Task: estimate the ML-GGA-PBEsol result for Ac$_{4}$GeO$_{3}$ (Cmmm).
Answer: mass density 9.1 g/cm³

Task: estimate the ML-r²SCAN result for Rh$_{2}$OsIr (Pmm2).
Answer: mass density 17 g/cm³

Q: What does ML-r²SCAN give for MgRh6Al5 (Immm)?
A: The mass density is 8.0 g/cm³.

Q: What does ML-r²SCAN give for La$_{5}$Ge$_{2}$As (I4/mcm)?
A: The mass density is 6.5 g/cm³.

Task: estimate the ML-r²SCAN result for Ca$_{2}$AlTaO$_{6}$ (Cm).
Answer: mass density 5.6 g/cm³

Task: estimate the ML-r2SCAN+rVV10 result for Ac$_{4}$GeSe$_{3}$ (Cmmm).
Answer: mass density 7.9 g/cm³

Task: estimate the ML-r2SCAN+U result for CaAgMo2Se8 (P21).
Answer: mass density 5.4 g/cm³

Q: What does ML-r2SCAN+U+rVV10 give for CoUBr$_{6}$ (P$\bar{3}$1c)?
A: The mass density is 5.2 g/cm³.